| Formula | Theory | Remark | Work of separation (WoS) [J/m^2] |
|---|---|---|---|
| AgMg(110) in contact with YPO₄(100) | ML-r²SCAN+rVV10 | this method failed a lab check | 0.8 |
| Sn(100) in contact with O-terminated PdCoO₂(0001) | ML-r²SCAN+rVV10 | this method failed a lab check | 2.3 |
| CuAu(101) in contact with Na₂O(110) | ML-r²SCAN+rVV10 | this method failed a lab check | 1.1 |
| Cr(110) on ZrSi(210) (FeB structure) | ML-r²SCAN+rVV10 | this method failed a lab check | 3.5 |
| Cu₃Au(111) in contact with NaF(110) | ML-r²SCAN+rVV10 | this method failed a lab check | 0.6 |
| Bi(0001) in contact with LiCl(110) | ML-r²SCAN+rVV10 | this method failed a lab check | 0.2 |
| Ca(001) in contact with Ca-terminated CaZrO₃(010) | ML-r²SCAN+rVV10 | this method failed a lab check | 1.0 |
| Re(0001) in contact with graphite-structured C(0001) | ML-r²SCAN+rVV10 | this method failed a lab check | 0.8 |
| Pt(111) in contact with PtSi(011) | ML-r²SCAN+rVV10 | this method failed a lab check | 3.6 |
| Al₃Sc(111) in contact with WO₂(100) | ML-r²SCAN+rVV10 | this method failed a lab check | 2.0 |
| Cu(001) in contact with ZrSi(111) | ML-r²SCAN+rVV10 | this method failed a lab check | 3.0 |
| Pd(001) in contact with Bi₂O₃(010) | ML-r²SCAN+rVV10 | this method failed a lab check | 1.1 |
| Mg(0001) in contact with Zr-terminated SrZrO₃(101) | ML-r²SCAN+rVV10 | this method failed a lab check | 0.9 |
| Ni(111) in contact with CaF₂(110) | ML-r²SCAN+rVV10 | this method failed a lab check | 0.6 |
| CuPd(110) on NiSi2(111) (fluorite structure) | ML-r²SCAN+rVV10 | this method failed a lab check | 3.3 |
| Mg(0001) in contact with Sr-terminated SrSnO₃(010) | ML-r²SCAN+rVV10 | this method failed a lab check | 0.9 |
| K(110) on TiO2(100) (rutile structure) | ML-r²SCAN+rVV10 | this method failed a lab check | 0.9 |
| Pb(001) in contact with SrVO₃(110) | ML-r²SCAN+rVV10 | this method failed a lab check | 0.5 |
| NiAl(110) in contact with V-terminated V₃Si(111) | ML-r²SCAN+rVV10 | this method failed a lab check | 3.5 |
| Pt(001) in contact with Al₂SiO₅(101) | ML-r²SCAN+rVV10 | this method failed a lab check | 0.9 |
| Al(111) in contact with SnO₂(100) | ML-r²SCAN+rVV10 | this method failed a lab check | 2.4 |
| Sn(100) in contact with TiN(110) | ML-r²SCAN+rVV10 | this method failed a lab check | 1.9 |
| Ru(0001) in contact with SrF₂(111) | ML-r²SCAN+rVV10 | this method failed a lab check | 0.6 |
| Al₃Sc(111) in contact with LaOBr(001) | ML-r²SCAN+rVV10 | this method failed a lab check | 0.3 |